Output of a DFT surrogate (not first-principles results):

Calculations on a W (110)/Sn-ended orthorhombic perovskite-structured CaSnO3 (010) stack with ML-r2SCAN+rVV10 with HSE06 band edges yield an n-type barrier height of 0.81 eV.
Calculations on a Ti (0001)/TiO2 (001) (brookite type) stack with ML-r2SCAN+rVV10 with HSE06 band edges yield an n-type barrier height of 0.25 eV.
Calculations on a Ru (0001)/orthorhombic perovskite-structured LaInO3 (001) stack with ML-r2SCAN+rVV10 with HSE06 band edges yield an n-type barrier height of 1.49 eV.
Calculations on Rh(001) on Li2SiO3(100) (lithium metasilicate structure) with ML-r2SCAN+rVV10 with HSE06 band edges yield an n-type barrier height of 3.35 eV.
With ML-r2SCAN+rVV10 with HSE06 band edges, we obtain for a Cu (111)/Hf-ended orthorhombic perovskite-structured SrHfO3 (010) stack an n-type barrier height of 2.58 eV.
Calculations on a Sn (100)/rock salt-structured KCl (001) stack with ML-r2SCAN+rVV10 with HSE06 band edges yield an n-type barrier height of 3.16 eV.
Calculations on an Ag (001)/scheelite-structured SrMoO4 (112) stack with ML-r2SCAN+rVV10 with HSE06 band edges yield an n-type barrier height of 0.98 eV.
Calculations on a Hf (0001)/fluorite-structured SrF2 (111) stack with ML-r2SCAN+rVV10 with HSE06 band edges yield an n-type barrier height of 2.18 eV.